Formula, Space group, Case, Theory, Result
Zn3B8AuS16, "I-4, #82", temperature: 300, ML-r2SCAN, "κL (avg., isotopically pure, 300 K, r2SCAN-BTE) 5 W/(m·K)"
SrWO4, I41/a, at 300 K, ML-r2SCAN, κL (isotopically pure) 3 W/(m·K)
Ni3Tl8H12Br2, "Pm-3m, #221", temperature: 300, ML-r2SCAN, "κL (avg., isotopically pure, 300 K, r2SCAN-BTE) 0.6 W/(m·K)"
CsZnInTe3, Cm, -, ML-r2SCAN+rVV10, "κL (avg., isotopically pure, 300 K, r2SCAN-BTE) 0.9 W/(m·K)"